Output of a DFT surrogate (not simulated directly):

Formula  Symmetry  System  Theory  Ionization potential [eV]
Ca2GaTaO6(100) surface  P-1, No. 2  from the bulk band edges  ML-r2SCAN  7.21
GdBi2O4At(001) surface  P4/mmm, No. 123  from the bulk band edges  ML-r2SCAN  6.34